A fitted model's guesses for materials that may not exist (not calculations):

- YNb3Mg4 (space group #176): ML-r2SCAN meta-GGA spectral position of the reflectivity minimum 492 nm
- Pt4Cu3Al (space group #139): ML-r2SCAN meta-GGA spectral position of the reflectivity minimum 583 nm
- H4EuN2 (space group #141): ML-r2SCAN meta-GGA spectral position of the reflectivity minimum 557 nm
- LaMg4Pt2 (space group #136): ML-r2SCAN meta-GGA spectral position of the reflectivity minimum 432 nm